These calculated values have been blurred a little, so none is exact

formula  space group  case  theory  remark  result
4H-SiC  -  O on C's site next to interstitial F  approximate HSE06  -  binding energy of the 0 complex 2.56 eV
silicon  -  C_Si-Li_i complex  approximate HSE06  -  defect-pair binding energy for C_Si(0) + Li_i(+1) → C_Si–Li_i(+1) -0.33 eV
polar orthorhombic HfO2  -  F occupying one O site with Si on the Hf sublattice as its nearest neighbour  approximate HSE06  -  neutral-state association energy 1.34 eV
alpha-Al2O3  R-3c  complex of C on the Al site and a vacant O site  approximate HSE06  C_Al–v_O(+3) may not be converged; C_Al–v_O can rearrange into a lower defect  energy of the +3/+1 transition below the conduction band bottom 5.13 eV
wurtzite AlN  -  In on Al moving with a neighbouring V_Al in the -3 charge state  approximate r2SCAN  -  migration barrier (within the (0 0 1) plane) 2.14 eV
wurtzite GaN  -  interstitial Mo atoms [+2], unpaired electrons: 2  approximate HSE06  -  energy barrier for diffusion (excluding formation) (within the (0 0 1) plane) 1.63 eV
α-quartz SiO2  -  complex of interstitial Cu and one C atom in place of a host Si atom at nearest-neighbour separation  approximate HSE06  C_Si–Cu_i can rearrange into a lower defect  association energy for C_Si(0) + Cu_i(+2) → C_Si–Cu_i(+2) 0.52 eV